Machine-learning estimates, not calculations

At the ML-HSE06 level, Zn substituting for Zr immediately neighbouring the Cl-on-O substitution in monoclinic ZrO2 in P21/c (remark: shallow levels aren't counted) shows a +3/+1 thermodynamic level below the CBM of 4.56 eV.
According to ML-estimated HSE06, an extra C atom between lattice sites adjacent to C substituting for Si in β-Si3N4 (remark: shallow levels aren't counted) has a transition level above valence band (+2/+1) of 1.4 eV.
At the estimated HSE06 level, substitutional P on the Si sublattice paired with a Co interstitial in ZrSiO4 in I41/amd (remark: shallow levels aren't counted) shows a transition level above valence band (+2/0) of 4.75 eV.
At the estimated HSE06 level, a complex of Ba at a site normally held by In and a single Be atom replacing In at nearest-neighbour separation in c-In2O3 (remark: shallow levels aren't counted) shows a E(0/-1) − E_VBM of 1.56 eV.
According to ML-HSE06, Hf migration by the vacancy mechanism in CdTe in F-43m (zinc-blende, on Cd's site, paired with a vacancy of Cd, charge 0) has a migration enthalpy of 1.66 eV.
At the estimated HSE06 level, the Li_Zr-Ta_Hf pair in HfZrO4 in Pc (an ordered alloy) shows a binding energy with pair and constituents neutral of 3.98 eV.
At the surrogate HSE06 level, In substituting for Y paired with Se on the O site in C-type Y2O3 (remark: shallow levels aren't counted) shows a thermodynamic 0/-2 level above the valence band of 5.22 eV.
According to surrogate r2SCAN, Re migration by the interstitial mechanism in Al2O3 in C2/m (θ-phase, charge +3) has a migration barrier of 1.39 eV.
At the ML-predicted HSE06 level, a nearest-neighbor pair of silicon substituting for oxygen and boron substituting for cerium in fluorite CeO2 shows a E_B (neutral) of 4.05 eV.
According to ML-estimated HSE06, Mg at a site normally held by Si immediately neighbouring Li at an interstitial site in SiGe, ordered as zinc blende (the real alloy is random) (remark: shallow levels aren't counted) has a (0/-1) level measured from the valence band maximum of 0.05 eV.
According to ML-predicted HSE06, a nearest-neighbor pair of Mo replacing a Ga atom and Al substituting for Ga in beta-Ga2O3 in C2/m has a binding energy (positive if they attract) (Al_Ga(0) + Mo_Ga(+3) → Al_Ga–Mo_Ga(+3)) of -0.08 eV.
At the estimated r2SCAN level, Ca migration by the vacancy mechanism in TaC in Fm-3m (rock-salt, on Ta's site, paired with a vacancy of Ta) shows a migration barrier of 4.79 eV.
According to ML-predicted HSE06, Mg on Al's site next to interstitial Cr in zinc-blende AlAs (remark: shallow levels aren't counted) has a 0/-1 thermodynamic level (from VBM) of 1.86 eV.
According to ML-HSE06, the Cd_La-Si_La complex in hexagonal La2O3 has a binding energy (attraction positive) for Cd_La(+1) + Si_La(+1) → Cd_La–Si_La(+2) of 0.54 eV.
At the estimated HSE06 level, the nearest-neighbour pair of substitutional Sc on the Ti site and S occupying one O site in anatase TiO2 shows a binding energy of the neutral pair of 1.05 eV.
According to ML-predicted HSE06, a complex of aluminum in place of one hafnium atom and a vacant hafnium site in HfO2 in Pca21 (remark: shallow levels aren't counted) has a E(-2/-3) − E_VBM of 1.96 eV.